Surrogate-model predictions

According to ML-predicted HSE, a complex of the Be interstitial and a P dopant on an O site (Be(i)–P(O)) in o-HfO2 (space group Pca21, #29) has a pairing energy (positive = bound) for (P(O)–Be(i)) (q = -3) formed from P(O) (q = -1) + Be(i) (q = -2) of 0.3 eV.